According to ML-r²SCAN with HSE06 band edges, N on O's site in Sb2P5O16 in Pc (in the growth that favours it most) (remark: further charges may be stable) has a formation energy for EF in the middle of the band gap of 1.8 eV.
According to an ML model of the study of a defect (r²SCAN+rVV10, against HSE06's band edges), Sb on Ge's site in InGa3Ge4S7O2 in Pmc21 (remark: further charges may be stable) has a defect formation energy (DFE) with EF at the center of the band gap, under defect-favoring growth conditions of 0.8 eV.
According to ML-r²SCAN with HSE06 band edges, Ba replacing Cs in Cs2TiO(P2O7) in #19 (growth conditions giving the lowest defect formation energy) (remark: further charges may be stable) has a formation energy for EF in the middle of the band gap of -0.5 eV.
According to ML-r²SCAN with HSE06 band edges, interstitial Li in Li3NbO4 in P-1 (in the growth that favours it most) (remark: further charges may be stable) has a formation energy for EF in the middle of the band gap of -0.5 eV.
At the ML model of the study of a defect (r²SCAN, against HSE06's band edges) level, Ca replacing La in LiLa2CuO2Te2 in #115 (remark: further charges may be stable) shows a defect formation energy (DFE) with EF at the center of the band gap, under defect-favoring growth conditions of -0.6 eV.
According to ML-r²SCAN with HSE06 band edges, Se on Cd's site in Cd4OSe3 in Pmn21 (in the growth that favours it most) (remark: further charges may be stable) has a formation energy for EF in the middle of the band gap of 2.0 eV.
At the ML-r²SCAN+rVV10 with HSE06 band edges level, Mn replacing Zn in Zn2TeSe in #8 (growth conditions giving the lowest defect formation energy) (remark: further charges may be stable) shows a formation energy for EF in the middle of the band gap of 0.0 eV.
At the ML-r²SCAN+rVV10 with HSE06 band edges level, As on P's site in CdSnAsP in Cc (in the growth that favours it most) (remark: further charges may be stable) shows a formation energy for EF in the middle of the band gap of 0.0 eV.
At the ML-r²SCAN+rVV10 with HSE06 band edges level, Li replacing Zn in ZnSnSbAs in #9 (growth conditions giving the lowest defect formation energy) (remark: further charges may be stable) shows a formation energy for EF in the middle of the band gap of 0.5 eV.
According to an ML model of the study of a defect (r²SCAN+rVV10, against HSE06's band edges), Se replacing Cl in Li6PdPt2Cl12 in #64 (remark: further charges may be stable) has a defect formation energy (DFE) with EF at the center of the band gap, under defect-favoring growth conditions of 1.8 eV.
At the ML-r²SCAN+rVV10 with HSE06 band edges level, Co replacing Mg in MgCdZn2S4 in #121 (growth conditions giving the lowest defect formation energy) (remark: further charges may be stable) shows a formation energy for EF in the middle of the band gap of 0.1 eV.
According to an ML model of the study of a defect (r²SCAN+rVV10, against HSE06's band edges), H in an interstitial position in Ag2GeTe2Se in #36 (remark: further charges may be stable) has a defect formation energy (DFE) with EF at the center of the band gap, under defect-favoring growth conditions of 1.3 eV.
At the ML-r²SCAN with HSE06 band edges level, a S self-interstitial in palladium sulfide in #84 (growth conditions giving the lowest defect formation energy) (remark: further charges may be stable) shows a formation energy for EF in the middle of the band gap of 1.4 eV.
According to ML-r²SCAN with HSE06 band edges, Te in an interstitial position in Ba6Zn3Ge2N8 in #148 (growth conditions giving the lowest defect formation energy) (remark: further charges may be stable) has a formation energy for EF in the middle of the band gap of 3.9 eV.
At the ML model of the study of a defect (r²SCAN, against HSE06's band edges) level, Hf replacing Ga in yttrium gallium garnet (Y3Ga5O12) (remark: further charges may be stable) shows a defect formation energy (DFE) with EF at the center of the band gap, under defect-favoring growth conditions of -0.9 eV.
At the ML-r²SCAN+rVV10 with HSE06 band edges level, a missing C atom in CuCBiSe4 in #82 (growth conditions giving the lowest defect formation energy) (remark: further charges may be stable) shows a formation energy for EF in the middle of the band gap of 0.6 eV.
According to an ML model of the study of a defect (r²SCAN, against HSE06's band edges), Pd replacing Y in Y3TaO7 in #20 (remark: further charges may be stable) has a defect formation energy (DFE) with EF at the center of the band gap, under defect-favoring growth conditions of 1.5 eV.
At the ML-r²SCAN+rVV10 with HSE06 band edges level, N replacing Te in Ga4GeSb2Te in #121 (growth conditions giving the lowest defect formation energy) (remark: further charges may be stable) shows a formation energy for EF in the middle of the band gap of 2.2 eV.
At the ML-r²SCAN with HSE06 band edges level, Ir replacing Ta in Ta2Pt3Se8 in #55 (growth conditions giving the lowest defect formation energy) (remark: further charges may be stable) shows a formation energy for EF in the middle of the band gap of 1.5 eV.
At the ML-r²SCAN with HSE06 band edges level, an In self-interstitial in In4TiO8 in #12 (growth conditions giving the lowest defect formation energy) (remark: further charges may be stable) shows a formation energy for EF in the middle of the band gap of -1.6 eV.
According to ML-r²SCAN with HSE06 band edges, Cl replacing O in yttrium niobate in #15 (growth conditions giving the lowest defect formation energy) (remark: further charges may be stable) has a formation energy for EF in the middle of the band gap of 1.3 eV.
According to ML-r²SCAN+rVV10 with HSE06 band edges, a Tl-on-P antisite in Al3Tl5In2P10 in #12 (growth conditions giving the lowest defect formation energy) (remark: further charges may be stable) has a formation energy for EF in the middle of the band gap of 1.6 eV.
At the ML model of the study of a defect (r²SCAN+rVV10, against HSE06's band edges) level, a Br self-interstitial in Ge3O4Br4 in #15 (remark: further charges may be stable) shows a defect formation energy (DFE) with EF at the center of the band gap, under defect-favoring growth conditions of 1.6 eV.
According to an ML model of the study of a defect (r²SCAN, against HSE06's band edges), Cl in an interstitial position in keutschite (AgCu2AsS4) (remark: further charges may be stable) has a defect formation energy (DFE) with EF at the center of the band gap, under defect-favoring growth conditions of 2.5 eV.
At the ML-r²SCAN+rVV10 with HSE06 band edges level, Hg vacancy in Hg3Zn5Se8 in P-4 (in the growth that favours it most) (remark: further charges may be stable) shows a formation energy for EF in the middle of the band gap of 1.2 eV.
At the ML-r²SCAN with HSE06 band edges level, W replacing As in barium arsenate in #166 (growth conditions giving the lowest defect formation energy) (remark: further charges may be stable) shows a formation energy for EF in the middle of the band gap of 0.0 eV.
At the ML model of the study of a defect (r²SCAN, against HSE06's band edges) level, H in an interstitial position in VRhO4 in #88 (remark: further charges may be stable) shows a defect formation energy (DFE) with EF at the center of the band gap, under defect-favoring growth conditions of 0.4 eV.
At the ML model of the study of a defect (r²SCAN, against HSE06's band edges) level, interstitial H in K2Zn2PdO4 in P42/m (remark: further charges may be stable) shows a defect formation energy (DFE) with EF at the center of the band gap, under defect-favoring growth conditions of 1.3 eV.
According to an ML model of the study of a defect (r²SCAN, against HSE06's band edges), H in an interstitial position in indium monosulfide in #139 (remark: further charges may be stable) has a defect formation energy (DFE) with EF at the center of the band gap, under defect-favoring growth conditions of 1.3 eV.
According to an ML model of the study of a defect (r²SCAN, against HSE06's band edges, with one trapped carrier's self-interaction removed), interstitial H in InVO4 in P-1 (remark: further charges may be stable) has a defect formation energy (DFE) with EF at the center of the band gap, under defect-favoring growth conditions of -0.1 eV.
According to ML-r²SCAN+rVV10 with HSE06 band edges, a missing Mg atom in magnesium aluminate in #166 (growth conditions giving the lowest defect formation energy) (remark: further charges may be stable) has a formation energy for EF in the middle of the band gap of 2.3 eV.
According to ML-r²SCAN with HSE06 band edges, a missing Fe atom in FeTiIrAl in #46 (growth conditions giving the lowest defect formation energy) (remark: further charges may be stable) has a formation energy for EF in the middle of the band gap of 0.1 eV.